Estimates, from a fitted model

# ML-estimated band gap [eV]; ML-estimated thermal conductivity [W/(m K)]
V₂B₄S₁₁ 1.88 4.93
SiNi₁.₂Co₀.₈P₄O₁₄ 4.29 3.43
PbFeTeF 1.01 1.48
Ti₂Ca₅C₂O₁₃ 3.79 2.04
LaMn6S8 1.68 1.56
In₀.₆Ga₀.₄P 1.84 14.1
AlHgKSe₃ 2.37 0.55
AgB₀.₈₉Ga₀.₁₁Te₂ 1.94 1.14
Al₀.₆In₀.₄N 3.23 22.0
EuCdAs₂ 0.58 1.73
Al4GeSe7 2.90 1.26
Ag4.7Cl0.3Sr2O6 1.55 1.10
SnLi₂K₂S₄ 3.08 1.35
Li₂GeTe₃ 0.78 1.63
Ag₃CuNb₂Se₁₂ 1.10 0.84
CoSr₃Se₄O₁₂ 3.29 1.47
Cu₀.₀₉₉Au₀.₀₀₁HfSe₂ 1.03 2.51
AlCaRbF₆ (space group No. 163) 11.17 2.09
Ti₂N₂O 1.50 7.7
ZnTeGaO₃ 3.03 2.29
GaKSi₂S₆ 3.66 1.43
PtGe₀.₈Si₀.₂Se₄ 1.19 3.59
K2Se0.5S0.5 2.03 2.64
Au0.3Cu1.7Te 0.73 0.81
Sn₀.₂₂TePb₀.₇₈ 0.10 1.72
In₂FeTe₃.₇Se₀.₃ 0.89 1.44
CuIn₀.₈₁Ga₀.₁₉Se₂ 1.10 3.37
SnPdS₃ 1.57 5.5
Ba₂Be₀.₆Zn₀.₄SbP 0.97 1.02
Ba0.1Zn0.9S (space group F-43m) 3.38 3.01
Ba₁.₁₂Sr₂.₈₈AgGa₅Se₁₂ 2.33 0.52
Ta₃Cd₃O₁₀ 3.66 1.62